Estimated by a model fitted to DFT

Al2O3, P substituting O and migrating via a O vacancy with charge +1, corundum by surrogate r2SCAN → migration energy 2.61 eV
C, Fe_i in charge state +2, diamond-cubic by ML-r2SCAN → migration barrier 2.11 eV
ZnO in P63mc, Ar migration by the interstitial mechanism, wurtzite, charge 0 by ML-r2SCAN → rate-limiting migration barrier 0.68 eV
GaN, interstitial Ni atoms with charge +1, wurtzite by ML-estimated r2SCAN → energy barrier for diffusion (excluding formation) 0.77 eV
InP in F-43m, vacancy-mediated C_P (V_P partner) carrying total charge -2, zinc-blende by ML-predicted r2SCAN → rate-limiting migration barrier 2.02 eV
zinc-blende ZnS, Co atom at an interstitial site in charge state +1 by surrogate r2SCAN → activation energy for migration 0.61 eV
TaN in P-6m2, vacancy-mediated Sn diffusion, WC-type, on N's site, paired with a vacancy of N by ML-estimated r2SCAN → rate-limiting migration barrier 5.51 eV
SiC in P63mc, Si-site Zn with an adjacent Si vacancy, q = 0, 4H by ML-estimated r2SCAN → migration barrier 4.25 eV